Machine-learning estimates, not calculations

AlAs (F-43m), mobile interstitial C with charge +2, zinc-blende / ML-predicted r2SCAN / activation energy for migration: 0.85 eV
HfO2 (Pca21), In hopping via vacancies, polar orthorhombic, on Hf's site, paired with a vacancy of Hf, charge -5 / ML-estimated r2SCAN / migration barrier: 2.41 eV
wurtzite GaN (P63mc), one N atom in an interstitial position with a single Y atom replacing Ga as its nearest neighbour / estimated HSE06 / neutral complex dissociation energy: 0.32 eV
Si, Mn_i(+2), diamond-cubic / estimated r2SCAN / migration barrier: 0.8 eV
YF3, interstitial Sb [+1], orthorhombic / ML-estimated r2SCAN / rate-limiting migration barrier: 0.96 eV
zinc-blende ZnS, In substitutional on Zn neighboring vanadium at an interstitial site / ML-HSE06 (remark: shallow levels aren't counted) / (+/2+) double donor level above the valence band: 2.29 eV
Hf0.5Zr0.5O2 in hafnia's polar orthorhombic form, with Hf and Zr in alternate (001) planes, substitutional Ca on the Zr site as a nearest neighbour of a vacant Zr site / ML-estimated HSE06 / stabilization energy of the pair in Ca_Zr(-2) + v_Zr(-1) → Ca_Zr–v_Zr(-3): 0.31 eV
4H-SiC, Co atom at an interstitial site in the +1 charge state / surrogate r2SCAN / long-range migration barrier: 2.19 eV
Ga2O3 (C2/m), migration of interstitial C, β-phase, charge -2 / ML-predicted r2SCAN / migration enthalpy: 1.53 eV
HfSiO4 (I41/amd), complex of Mn substituting for Hf and Mn at a site normally held by Hf at nearest-neighbour separation / ML-predicted HSE06 (remark: shallow levels aren't counted) / transition level below conduction band (-1/-2): 4.41 eV
Y3Al5O12 (Ia-3d), arsenic migration by the interstitial mechanism, garnet, charge +1 / ML-estimated HSE06 / migration enthalpy: 0.8 eV
CaF2 (Fm-3m), +1 state of Ca-site Ta with an adjacent Ca vacancy, fluorite-type / ML-estimated HSE06 / migration barrier: 3.01 eV